{"formula": "Ni5GaO8", "sg": "F-43m, no. 216", "xc": "ML-r²SCAN", "Weiss temperature θ_W [K]": 9}
{"formula": "Ca(111) bonded to Na2O(110) (antifluorite type)", "xc": "ML-r2SCAN+rVV10", "remark": "this method failed a lab check", "equilibrium wetting angle θ_eq [deg]": 27}
{"formula": "La2Au2NiO4", "sg": "P4/mmm", "xc": "ML-r²SCAN", "modulus of the electron spin polarization P(E_F) [%]": 0.6}
{"formula": "Y2Cu3Co3", "sg": "P4/mmm, no. 123", "xc": "ML-r²SCAN", "maximum local moment m_max [μB]": 1.67}